Estimated by a model fitted to DFT

Compound & Space group & Case & Theory & Remark & Result \\
\hline
wurtzite AlN & - & complex formed by O on the N site and Te on the N site & ML-estimated HSE & - & Eb (energy cost of separating the pair) for neutral pair from neutral constituents 1.87 eV \\
cubic Sc2O3 & Ia-3, No. 206 & complex formed by As on the O site and an O vacancy defect & ML-HSE & - & Eb (energy cost of separating the pair) for (As_O-Vac_O) (q = +3) formed from As_O (q = +1) + Vac_O (q = +2) 0.65 eV \\
diamond-cubic Ge & Fd-3m & vanadium (V, which isn't a vacancy) on Ge's site next to interstitial Li & ML-HSE & - & Eb (energy cost of separating the pair) for neutral pair from neutral constituents 1.28 eV \\
SiC & P63mc, No. 186 & Si-vacancy-assisted migration of Si-site Sc, 4H, q=-2 & surrogate r²SCAN & - & migration barrier 3.48 eV \\
wurtzite GaN & - & complex formed by Ca on the Ga site and Ti on the Ga site & ML-estimated HSE & - & Eb (energy cost of separating the pair) for (Ca_Ga-Ti_Ga) (q = 0) formed from Ca_Ga (q = -1) + Ti_Ga (q = +1) 0.73 eV \\
ordered Hf0.5Zr0.5O2 & Pc, No. 7 & complex formed by F on the O site and interstitial N, ordered alloy phase & surrogate HSE & - & Eb (energy cost of separating the pair) for (F_O-N_i) (q = 0) formed from F_O (q = +1) + N_i (q = -1) 0.48 eV \\
AlAs & F-43m & Si migration by the vacancy mechanism, zinc-blende, on Al's site, paired with a vacancy of Al, charge -2 & ML-r²SCAN & - & migration barrier 2.31 eV \\
bixbyite In2O3 & - & complex formed by Hf on the In site and S on the O site & estimated HSE & - & Eb (energy cost of separating the pair) for (Hf_In-S_O) (q = +5) formed from Hf_In (q = +1) + S_O (q = +4) -1.37 eV \\
LiTaO3 & R3c & Au migration by the interstitial mechanism, rhombohedral, charge -1 & estimated HSE & - & migration barrier 1.1 eV \\
TiC & Fm-3m, No. 225 & C-vacancy-assisted migration of C-site K, rock-salt & ML-predicted r²SCAN & - & migration barrier 4.39 eV \\
zinc-blende Si0.5Ge0.5 & - & complex formed by Al on the Si site and As on the Si site, ordered alloy phase & estimated HSE & - & Eb (energy cost of separating the pair) for neutral pair from neutral constituents 1.4 eV \\
monoclinic ZrO2 & P21/c & Zn on Zr's site next to interstitial H & ML-predicted HSE & shallow levels aren't counted & trap level Et − Ev (2+/1+) 0.24 eV \\